hexagonal CdSe(10-10) covered by orthorhombic Pb3O4(110) by ML-r2SCAN+rVV10 with HSE06 band edges => band offset VBM(Pb3O4) − VBM(CdSe) -0.35 eV
tetragonal Na2HgO2(001) covered by orthorhombic Ag2BaSnSe4(001), fit 2 by ML-r2SCAN+rVV10 with HSE06 band edges => band offset VBM(Ag2BaSnSe4) − VBM(Na2HgO2) 0.59 eV
orthorhombic Sc2Se3(001) covered by cubic BaTe(100) by ML-r2SCAN+rVV10 with HSE06 band edges => band offset VBM(BaTe) − VBM(Sc2Se3) 0.07 eV
Pnnm FeAs2(010) on I4mm BaSrTi2O6(110) [perovskite (100)] by ML-r2SCAN+rVV10 with HSE06 band edges => band offset VBM(FeAs2) − VBM(BaSrTi2O6) 1.35 eV
scheelite-type SrZnF4(001) covered by orthorhombic MgGeN2(010) by ML-r2SCAN+rVV10 with HSE06 band edges => band offset VBM(MgGeN2) − VBM(SrZnF4) 3.18 eV
I4/mmm KrF2(112) on Pn-3m Cu2O(110) by ML-r2SCAN+rVV10 with HSE06 band edges => band offset VBM(KrF2) − VBM(Cu2O) -2.32 eV
tetragonal Sr4As2O(001) covered by rhombohedral Al2O3(0001) by ML-r2SCAN+rVV10 with HSE06 band edges => band offset VBM(Al2O3) − VBM(Sr4As2O) -4.09 eV
Pnma LaFeO3(110) on P63/mmc MoTe2(0001) by ML-r2SCAN+rVV10 with HSE06 band edges => band offset VBM(LaFeO3) − VBM(MoTe2) -1.11 eV
cubic BaSnO3(100) covered by orthorhombic CaSO4(100) by ML-r2SCAN+rVV10 with HSE06 band edges => band offset VBM(CaSO4) − VBM(BaSnO3) -1.17 eV
hexagonal MoSe2(0001) covered by cubic CaSe(100) by ML-r2SCAN+rVV10 with HSE06 band edges => band offset VBM(CaSe) − VBM(MoSe2) 0.17 eV
perovskite GdGaO3(100) covered by hexagonal GaN(11-20) by ML-r2SCAN+rVV10 with HSE06 band edges (remark: 4f levels left out) => band offset VBM(GaN) − VBM(GdGaO3) 1.86 eV
Fd-3m Gd2Sn2O7(110) on F-43m ZnSe(110) by ML-r2SCAN+rVV10 with HSE06 band edges (remark: 4f levels left out) => band offset VBM(Gd2Sn2O7) − VBM(ZnSe) -1.93 eV
monoclinic Ta2O5(100) covered by hexagonal BaNiO3(10-10) by ML-r2SCAN+rVV10 with HSE06 band edges => band offset VBM(BaNiO3) − VBM(Ta2O5) 0.63 eV
hexagonal BeO(10-10) covered by hexagonal BaNiO3(11-20) by ML-r2SCAN+rVV10 with HSE06 band edges => band offset VBM(BaNiO3) − VBM(BeO) 0.12 eV
tetragonal MnF2(100) covered by cubic KCl(100) by ML-r2SCAN+rVV10 with HSE06 band edges => band offset VBM(KCl) − VBM(MnF2) -0.96 eV
monoclinic ZrO2(110) covered by tetragonal ZnGeAs2(101), fit 2 by ML-r2SCAN+rVV10 with HSE06 band edges => band offset VBM(ZnGeAs2) − VBM(ZrO2) 3.16 eV
rhombohedral Ba2NF(0001) covered by tetragonal CdSiAs2(101) by ML-r2SCAN+rVV10 with HSE06 band edges => band offset VBM(CdSiAs2) − VBM(Ba2NF) -0.39 eV
R-3m RbLaS2(0001) on R-3m Bi2Te2Se(0001) by ML-r2SCAN+rVV10 with HSE06 band edges => band offset VBM(RbLaS2) − VBM(Bi2Te2Se) 0.77 eV
tetragonal BaS3(100) covered by rhombohedral Sb2Te3(0001) by ML-r2SCAN+rVV10 with HSE06 band edges => band offset VBM(Sb2Te3) − VBM(BaS3) 1.13 eV
hexagonal Li3As(10-11) covered by cubic Na2S(110), fit 4 by ML-r2SCAN+rVV10 with HSE06 band edges => band offset VBM(Na2S) − VBM(Li3As) -2.13 eV
TiO2(100) (P42/mnm) covered by SiC(110) (F-43m) by ML-r2SCAN+rVV10 with HSE06 band edges => band offset VBM(SiC) − VBM(TiO2) 1.57 eV
tetragonal SnO2(101) covered by cubic NaBr(110), fit 3 by ML-r2SCAN+rVV10 with HSE06 band edges => band offset VBM(NaBr) − VBM(SnO2) 0.46 eV
cubic SnTe(110) covered by rhombohedral RhF3(01-12) by ML-r2SCAN+rVV10 with HSE06 band edges => band offset VBM(RhF3) − VBM(SnTe) -1.96 eV
cubic AlAs(100) covered by rhombohedral RbYS2(0001) by ML-r2SCAN+rVV10 with HSE06 band edges => band offset VBM(RbYS2) − VBM(AlAs) 1.15 eV